{"compound": "KSmS2(10-14)/PbSe(100) stack", "method": "ML-r²SCAN+rVV10 with HSE06 band edges", "remark": "4f levels left out", "valence band step from the substrate to the film [eV]": -1.53}
{"compound": "ZnAlAsTe", "space_group": "R3m", "system": "Cu_Zn, in the growth environment that most promotes this defect", "method": "ML-r²SCAN with HSE06 band edges", "remark": "further charges may be stable", "ΔH_f (E_F = E_VBM + E_g/2) [eV]": -0.05}
{"compound": "Co4Al11", "space_group": "P-3m1", "system": "(10-12) surface", "method": "an ML model of the study of adsorption in HSE06+D4 (starting from r²SCAN's structures)", "ΔE_ads of O (HSE06-D4) [eV]": -1.72}
{"compound": "Zr2Ni2Zn", "space_group": "P4/mbm", "method": "ML-r²SCAN", "shear modulus G [GPa]": 51}